Estimates, from a fitted model

For each compound: ML-estimated direct gap [eV]; ML-estimated band gap [eV]; ML-estimated volume per atom V₀ [Å³]; ML-estimated formation enthalpy [eV/atom]
Ba3Al3N5 3.08, 2.76, 16.5, -1.2
ZrAl4Cd2Se10 2.67, 2.53, 26, -1.1
Ba0.34Zn0.66O 3.92, 3.78, 14.0, -2.2
BaTmAgSe3 2.38, 2.12, 26, -1.7
SnTe10In6 1.15, 0.95, 35, -0.39
SnS3 2.31, 1.96, 23, -0.49
PS2 3.27, 3.14, 24, -0.31
Ge0.59C0.41 2.75, 1.89, 13.4, 0.20
GeS0.12Se0.88 1.25, 1.21, 23, -0.28
MgSe2 2.71, 2.50, 22, -1.0
Tb2Se3 1.33, 1.77, 25, -2.1
Co(InP)3 0.99, 0.64, 20, -0.34
InTeH6C2Cl3 3.50, 2.80, 16.8, -0.37
tetragonal Cu1.001Ga4.386Se8.563S0.05 [P-42m] 1.60, 1.61, 24, -0.67
orthorhombic Zn0.75Fe0.25CrO4 [Cmcm] 2.24, 1.69, 12.9, -1.7
Rb2In2SO3 3.41, 3.00, 21, -1.6